Machine-learning estimates, not calculations

[ML-estimated HSE06] baddeleyite-type HfO2, Cd on Hf's site next to N on O's site: binding energy (positive if they attract) (Cd_Hf(0) + N_O(+5) → Cd_Hf–N_O(+5)) = 1.95 eV